Approximate values: calculated results with some random noise added.

Estimated activation barrier for 3D migration (upper bound) for diffusion of interstitial F in tetragonal germanium oxide (P4_2/mnm, rutile, +1 charge state) (approximate r2SCAN): 2.14 eV.
Evaluating the E(dopant in AlN) − E(dopant in GaN) for Mg in place of Al or Ga at the interface of AlN on GaN(0001) (2.85×10¹⁴ per cm²) with approximate HSE06 gives about 0.3 eV.
Approximate HSE06 | Ge on Si's site next to Sc on Si's site in 4H-SiC (P63mc) | (−/0) CTL below the CBM | 3.35 eV
The table lists the approximate r²SCAN+rVV10 W_sep for SiS2(100) [Ibam]/ZnSnF6(01-12) [R-3] as about 0.1 J m⁻².
The approximate dielectric-dependent hybrid + spin-orbit coupling number for the barrier height for electrons going from BaZrO3 to SrZrO3 of the BaZrO3/SrZrO3 interface grown on SrZrO3(001) (remark: this method failed a lab check: barrier for electrons) is about 0.4 eV.
As for a Σ3(112) boundary in iridium decorated with interstitial P in void 2 and interstitial C in void 3, the mean segregation energy ΔE_seg per point defect with approximate r2SCAN comes out at -1.5 eV.
The complex binding energy (p-type limit, EF = Ev, positive if bound) obtained with approximate HSE06 for O on N's site next to a vacancy of B in h-BN (P63/mmc) (remark: v_B can rearrange into a lower defect) is about 1.56 eV.
The value we adopt for the approximate HSE06 (0/+) CTL below the CBM of the In_Zn–Ag_Zn complex in B4 zinc(II) oxide is about 2.38 eV.
Approximate HSE06 puts the complex binding energy ((Te_As–Va_As)^{×} from Te_As^{•} + Va_As′, positive if bound) for the Va_As–Te_As complex in zinc blende gallium(III) arsenide (remark: the host may rearrange around Te_As–v_As(0); Te_As–v_As can rearrange into a lower defect; v_As can rearrange into a lower defect) at about 0.72 eV.
Property: E_mig for 3D diffusion; system: diffusion of the Ta_Ti-Va_Ti complex in hexagonal titanium (P6_3/mmc, hcp); approximate r2SCAN value: about 0.0 eV.
In this work, the complex binding energy (EF = Ev + Eg/2, positive if bound) for Be on Al's site next to interstitial H in wurtzite AlN (P63mc) at the approximate HSE06 level is 2.1 eV.
Q: What is the approximate HSE06 complex binding energy ((C_O–Va_O)′ from C_O′′ + Va_O^{•}, positive if bound) for the Va_O–C_O complex in monoclinic zirconium oxide? A: 0.90 eV.
Using approximate r²SCAN+rVV10 with HSE06 band edges, we find that the φBn for a Ta2Ni(101) [I4/mcm]/CuGaS2(101) [I-42d] stack (remark: this method failed a lab check: a barrier's change between two metals on one substrate) is 0.93 eV.
As for the S_O–Ge_Ga complex in monoclinic gallia, the E(d = 3.3 Å) − E(nearest pair) for q = +1 (lowest found) with approximate r2SCAN comes out at about -0.23 eV.
